Estimates from a network trained on simulations:

ML-r²SCAN run on Pd5Ga2Si (I4/mmm) finished: ħω_p (max) = 5.34 eV
ML-r2SCAN+rVV10 and r2SCAN run on ordered CaTe0.25S0.75 (No. 65) finished: hole-polaron binding energy E_b = 68 meV
ML-r2SCAN+rVV10 with HSE06 band edges run on trigonal ThCu2P2 (10-11)/rhombohedral Bi2Te3 (0001) heterointerface finished: conduction-band edge of the film above that of the substrate = 1.10 eV
ML-r²SCAN run on Ca2PdGa3Zn4 (No. 115) finished: reflectance R(λ_dip) = 50.9 %
ML-r2SCAN+rVV10 run on KGdSnS4 (P21/m) finished: atomisation energy per atom including spin-orbit effects = 4.38 eV atom⁻¹
ML-r²SCAN run on antimony pentasulfide (Sb2S5) (No. 5) finished: cohesion energy = 2.94 eV atom⁻¹
ML-r²SCAN run on Tm2NiZn3 (Fmmm) finished: L* value = 82.5
ML-r2SCAN+rVV10 run on Li2Mg4TePt2Se6 (No. 2) finished: ∂E_g/∂p = -8 meV/GPa
ML-r²SCAN run on Rb2PtP2 (No. 63) finished: r2SCAN band gap without spin-orbit coupling = 0.79 eV
ML-r²SCAN run on YAgAuIn (No. 216) finished: interband imaginary permittivity ε″ at 5 eV = 6.98
ML-r²SCAN run on SrRh3Pt12 (No. 123) finished: atomisation energy per atom including spin-orbit effects = 5.08 eV atom⁻¹
ML-GW (G0W0@r2SCAN) run on lanthanum borate (LaBO3) (No. 2) finished: estimated minimum direct energy gap = 7.91 eV